Machine-learning estimates

At the ML-DFT (r2SCAN) level, Cs4 O8 Ta1 Tl2 V1 (Imm2, No. 44) shows an electronic contribution to the dielectric constant from r2SCAN of 3.32.
According to ML-DFT (r2SCAN), amorphous Sb23P19Se50S8 (remark: a learned potential made the glass) has a low-frequency dielectric constant of 19.2.
According to ML-r2SCAN+rVV10, amorphous In57W29Se14 oxide (remark: a learned potential made the glass) has a tensile modulus of 68 GPa.
At the ML model of a dielectric-dependent hybrid + SOC level, the β-Al0.25In0.25Ga1.5O3/β-Al0.75In0.5Ga0.75O3 interface on β-Al0.75In0.25GaO3(010) (remark: this method failed a lab check) shows an electron barrier from β-Al0.25In0.25Ga1.5O3 into β-Al0.75In0.5Ga0.75O3 of -0.03 eV.